ZrSc₂MnCu₃O₁₁ (I4/m) by ML-HSE06, on the structure from r2SCAN+U → electronic part of the relative permittivity (εel) 6.54
YScTl₂O₆ (R3̄c) by ML-r2SCAN+rVV10 → electron band mass 0.35 m_0
La₆CoAgSnGe (I4/mmm) by ML-r²SCAN → unscreened plasma frequency 2.42 eV
Sr3In2O6 (I4/mmm), Sr migration by the interstitial mechanism, charge: 2, path: the easiest by ML-r2SCAN on a learned potential's paths → activation energy for migration 0.61 eV